Neither calculated nor measured, every value below is a machine-learned model's estimate of what the named method would find. Some random noise has been added.

Applied to the calcium–copper complex (Ca_Ge–Cuᵢ) in Ge (germanium), estimated DFT-HSE06 gives the association energy (energy released on pairing) for neutral pair from neutral constituents as 2.2 eV.
The short answer is that the estimated DFT-HSE06 Eb for neutral defects (positive = bound) for F on Ge's site next to Ni on Ge's site in diamond-cubic Ge (Fd-3m) is 1.07 eV.
The predicted association energy (energy cost of separating the pair) for neutral pair from neutral constituents for Cl on Si's site next to Mo on Si's site in diamond cubic Si (Fd-3m), using estimated DFT-HSE06, is 2.1 eV.
Estimated trapping energy (energy released when the neutral cluster binds one more neutral interstitial) for one Ru atom in an interstitial position bound to a single Si4V defect in α-germanium (estimated DFT-HSE06): about 5.0 eV.
The estimated DFT-HSE06 data give the pairing energy (neutral defects, positive if bound) for a Ga<sub>Ge</sub>-Cu<sub>Ge</sub> pair in zincblende SiGe (an ordered alloy) as about 0.19 eV.
As for a cluster of two As substituted next to a vacancy in Ge, the total binding energy (neutral cluster relative to all its separate neutral parts, positive if bound) with estimated DFT-HSE06 comes out at 3.23 eV.
Entry for the Pd_i-Au_i associate in zinc-blende Si0.5Ge0.5 (F-43m, ordered alloy): estimated DFT-HSE06 pairing energy for neutral defects (> 0 is attractive) = about 1.0 eV.
The table lists the estimated DFT-HSE06 binding energy (neutral pair from neutral constituents, energy released on pairing) for Mg on Si's site next to Mn on Ge's site in zinc-blende SiGe (F-43m, an ordered alloy) as about 0.2 eV.
We consider a hafnium–beryllium defect pair (Hf_i–Be_Ge) in diamond-cubic Ge, for which the estimated DFT-HSE06 binding energy (positive if they attract) (between neutral defects) is about 1.8 eV.
[estimated DFT-HSE06] The pair binding energy (neutral pair from neutral constituents, energy released on pairing) for substitutional Ni on the Si site next to substitutional Na on the Si site in zinc blende SiGe (F-43m, no. 216, long-range-ordered alloy) is 0.7 eV.
The predicted association energy for neutral defects (> 0 is attractive) for the (Ru_{Ge}–B_{i}) defect complex in zinc-blende SiGe (ordered alloy), using estimated DFT-HSE06, is 2.07 eV.
